Surrogate-model predictions for known or invented materials (not simulated directly).

R-3m NaHF2(01-12) on Pmn21 Ag3PS4(010) was studied in ML-r2SCAN+rVV10 (remark: this method failed a lab check), where its work of separation W_sep equals 0.25 J m⁻².
The neutral point defect V_Zn in Ba10Mg2ZnAg11 (Pm-3m, No. 221) (Zn-rich) was studied in ML-r²SCAN, where its formation energy equals 0.21 eV.
C19H14N2O4 (P-1, No. 2) was studied in ML-r2SCAN+rVV10, where its enthalpy of formation equals -0.15 eV atom⁻¹.
the RaIrAg4(001) surface (Pmma, No. 51) was studied in ML-r²SCAN, where its E_vac − E_F equals 2.31 eV.
the GaAl3Sb4(100) surface (P-43m, No. 215) (from the bulk band edges) was studied in ML-r2SCAN+rVV10, where its ionization potential (IP) equals 4.88 eV.
Within ML-r²SCAN, LaPtAl2Sc (I4mm, No. 107) is found to have an ω_p of 3.65 eV.
SnNb5Ir4 (C2/m) was studied in ML-r²SCAN, where its rigidity modulus equals 91 GPa.
Within ML-r²SCAN, amorphous Fe66Hf14Nb11B9 (remark: a learned potential made the glass) is found to have a mass density ρ_m of 9.15 g/cm3.
SrLa2Ga2ZrN6 (Cc, No. 9) was studied in ML-r2SCAN+rVV10, where its effective mass (holes) equals 1.63 m_e.
Mn2CrHf (Fm-3m, No. 225) was studied in ML-r²SCAN, where its rigidity modulus equals 56 GPa.
Within ML-r²SCAN, Zr10Nb6N (P-3m1, No. 164) is found to have a ρ(300 K) of 156 uOhm cm.
Within ML-HSE, the point defect Sb_Ga in Ga3SbAs2 (Cc, No. 9) (remark: further charges may be stable) is found to have a (1+/0) charge transition level above the VBM of 0.91 eV.
Rb2TeOF4 (Cmcm) was studied in ML-HSE, where its predicted bandgap energy equals 6.52 eV.
Within ML-r2SCAN with HSE06's shift, melt-quenched amorphous P19.2Al15.7O52.1N13 (remark: a learned potential made the glass; this method failed a lab check) is found to have a predicted E_g (Tauc) of 6.00 eV.
Within ML-r²SCAN, Mg2YPd9 (Fdd2) is found to have a bulk modulus B of 137 GPa.
amorphous niobium-tantalum-phosphorus (72 at.% Nb, 12 at.% Ta and 16 at.% P) was studied in ML-r²SCAN (remark: a learned potential made the glass), where its ΔE_form equals -0.23 eV atom⁻¹.
the In0.25Al0.4375Ga0.3125Sb/GaAsP (68.75% P) interface on a (001) GaAs0.8125P0.1875 substrate was studied in ML-HSE06 + spin-orbit coupling (remark: this method failed a lab check), where its valence band offset of In0.25Al0.4375Ga0.3125Sb with respect to GaAs0.3125P0.6875 equals 1.30 eV.
melt-quenched amorphous Si32.17Ta1O66.83 was studied in an ML model of a learned potential, where its ρ_mass equals 2.34 g/cm3.
VWMoIr (F-43m, No. 216) was studied in ML-r²SCAN, where its enthalpy of formation equals -0.17 eV atom⁻¹.
Pb(AsF6)F (P-1, No. 2) was studied in ML-r2SCAN+rVV10, where its effective mass (holes) equals 2.92 m_e.
Within ML-r²SCAN, Rh with S in solid solution (600 K) is found to have a GB segregation free energy of -1.57 eV.
Na6O(PO4)Cl (F-43m, No. 216) was studied in ML-r²SCAN, where its conduction-band effective mass equals 0.48 m_e.
Within ML-HSE, Dy2PdGeO6 (P-4m2, No. 115) (remark: 4f levels left out) is found to have a predicted bandgap energy of 3.13 eV.
Within ML-r²SCAN, the K4Li6Fe5Si5O20(120) surface (P1, No. 1) (from the bulk band edges) is found to have an ionization potential (IP) of 3.33 eV.